CsAgF6 (space group Pa-3)
functional: ML-r²SCAN+U and PBEsol+U
ε<sub>inf</sub>: 3.1

monolayer PtS2 on Al(100)
functional: ML-r²SCAN+rVV10
unrelaxed W<sub>sep</sub>: 0.8 J m-2